- tetragonal Zn2Au7Pd11 in P4/mmm, no. 123: ML-r2SCAN enthalpy of formation -0.2 eV/atom
- monoclinic C18F6Mn3O12 in P21/c, no. 14: ML-r2SCAN+rVV10 enthalpy of formation -1.0 eV/atom
- orthorhombic Sc4AsTeSe2 in C222, no. 21: ML-r2SCAN+rVV10 enthalpy of formation -1.7 eV/atom
- monoclinic Li3GeBO5 in P21/c, no. 14: ML-r2SCAN enthalpy of formation -2.3 eV/atom
- monoclinic MnZnSi2O6 in P21/c, no. 14: ML-PBEsol enthalpy of formation -2.3 eV/atom
- orthorhombic Ti8FeNi15O32 in Aea2, no. 41: ML-r2SCAN+U enthalpy of formation -2.1 eV/atom
- In7Al6SbP14 in R3: ML-r2SCANh enthalpy of formation -0.5 eV/atom
- monoclinic Al3Na8As21Se24 in P21, no. 4: ML-HSE06 enthalpy of formation -0.5 eV/atom
- monoclinic Rh2Hg2Ag6MgF21 in P2/m, no. 10: ML-r2SCAN enthalpy of formation -1.7 eV/atom
- tetragonal Al6Fe in P4/n, no. 85: ML-r2SCAN enthalpy of formation -0.1 eV/atom
- Cs3BiO3 in Cm: ML-r2SCAN+rVV10 enthalpy of formation -1.5 eV/atom
- VLi6Cl8 Suzuki phase: ML-r2SCAN+U enthalpy of formation -2.0 eV/atom
- orthorhombic CuLuO3 in P212121, no. 19: ML-r2SCAN+U enthalpy of formation -2.3 eV/atom
- Cu16Cd8ZrSn7Se32 in I-42m: ML-r2SCAN+rVV10 enthalpy of formation -0.5 eV/atom
- KCu2(WO4)2(OH)2 in C2/m: ML-r2SCAN enthalpy of formation -1.7 eV/atom
- Rb3Fe2K8 in C2/m: ML-r2SCAN+U+rVV10 enthalpy of formation 0.1 eV/atom
- triclinic C13H19ClO3 in P-1, no. 2: ML-r2SCAN+rVV10 enthalpy of formation -0.3 eV/atom
- orthorhombic RuTeSe in Pmn21, no. 31: ML-r2SCAN enthalpy of formation -0.4 eV/atom
- rhombohedral Zr2SeSO2 in R-3m, no. 166: ML-r2SCAN+rVV10 enthalpy of formation -2.7 eV/atom
- monoclinic Ga4B6O15 in C2/c, no. 15: ML-LDA enthalpy of formation -2.4 eV/atom
- orthorhombic In8Pd3Ba3 in Immm, no. 71: ML-r2SCAN enthalpy of formation -0.6 eV/atom
- rhombohedral Sn2MnHfF10 in R-3, no. 148: ML-HSE06 enthalpy of formation -3.0 eV/atom
- κ-Mo4Hf9B: ML-r2SCAN enthalpy of formation -0.2 eV/atom
- trigonal CaTlNaCl6 in P-31c, no. 163: ML-r2SCAN+rVV10 enthalpy of formation -1.8 eV/atom
- BaInO3 in Pm-3m: ML-r2SCAN enthalpy of formation -2.0 eV/atom
- cubic Ti4AlTe8 in F-43m, no. 216: ML-r2SCAN+rVV10 enthalpy of formation -0.8 eV/atom
- Ni16Bi2TeRh2Se16 in P-3m1: ML-r2SCAN enthalpy of formation -0.3 eV/atom
- tetragonal Au3MgCa2Ge4 in P-4m2, no. 115: ML-r2SCAN enthalpy of formation -0.5 eV/atom
- monoclinic Hf8Ga9Ge3Ru14 in P2/m, no. 10: ML-r2SCAN enthalpy of formation -0.7 eV/atom
- orthorhombic Cr2Mg3O9 in Cmcm, no. 63: ML-r2SCAN enthalpy of formation -2.3 eV/atom
- Mn3Si2O8 in P21/c: ML-r2SCAN+U+rVV10 enthalpy of formation -2.5 eV/atom
- monoclinic V7Be2Ca3Si6O33 in Cm, no. 8: ML-r2SCAN+U enthalpy of formation -2.8 eV/atom